Estimates, from a fitted model

For each compound: ML-estimated point of fusion [K]; ML-estimated average volume per atom [Å³ per atom]; ML-estimated θ_D [kelvin]
PF3: 180, 17.53, 160
NaAu: 920, 21.2, 177
AlHg (Pm-3m): 610, 19.55, 152
BrC: 570, 21.3, 168
Tm26Ru8Si9 (P4/mbm): 1600, 22.2, 240
Sc0.95Sm0.05Se: 2200, 20.4, 326
La3Bi5S12: 1400, 25.0, 231
Sr4Ta2O9: 2200, 15.29, 371